"Ba1 F3 Rb1 (Pm-3m)","ML-estimated elastic stiffness constant C44","11.9 GPa"